A fitted model's guesses for materials that may not exist (not first-principles results):

Calculations on RbFeAlH6 (P312) with ML-r2SCAN shifted to the HSE06 gap yield a direct optical absorption onset E_onset at 1 μm⁻¹ of 3.5 eV.
With ML-r2SCAN+rVV10 shifted to the HSE06 gap, we obtain for Ca5SnBr12 (C2/m) a direct optical absorption onset E_onset at 1 μm⁻¹ of 4.4 eV.
Calculations on Na2CuAsO4 (P2_1/m) with ML-r2SCAN shifted to the HSE06 gap yield a direct optical absorption onset E_onset at 1 μm⁻¹ of 3.5 eV.
With ML-r2SCAN+rVV10 shifted to the HSE06 gap, we obtain for C14H12CrN4O4 (P21/c) a direct optical absorption onset E_onset at 1 μm⁻¹ of 3.6 eV.
With ML-r2SCAN shifted to the HSE06 gap, we obtain for KIn(SO4)2 (C2/m) a direct optical absorption onset E_onset at 1 μm⁻¹ of 6.8 eV.
With ML-r2SCAN shifted to the HSE06 gap, we obtain for TlCuS (P4/nmm) a direct optical absorption onset E_onset at 1 μm⁻¹ of 1.3 eV.
Calculations on Sr2ScPaO6 (Fm-3m) with ML-r2SCAN shifted to the HSE06 gap yield a direct optical absorption onset E_onset at 1 μm⁻¹ of 5.9 eV.
With ML-r2SCAN+rVV10 shifted to the HSE06 gap, we obtain for HgSrMg2Se4 (P321) a direct optical absorption onset E_onset at 1 μm⁻¹ of 2.4 eV.